Estimated by a model fitted to DFT

When the RbH (110) (Fm-3m)/BaBr2 (100) (Pnma) interface is calculated with ML-predicted r²SCAN+rVV10, the separation work is 0.3 J m-2.